Machine-learning estimates, not calculations

estimated r2SCAN+rVV10 gives Fd-3m HfW2(111) on Pm-3m Ti3AlC(111) a separation work of 5.83 J/m².

estimated r2SCAN+rVV10 predicts that the rhombohedral KSmS2(10-14)/cubic PbS(110) interface has a separation work of 0.55 J/m².

estimated r2SCAN+rVV10 predicts that the hexagonal Sc5Ge3(10-11)/hexagonal Zr5Si3(10-11) interface has a separation work of 3.16 J/m².

estimated r2SCAN+rVV10 gives the cubic PdCu3(111)/D03 LaMg3(111) interface a separation work of 2.67 J/m².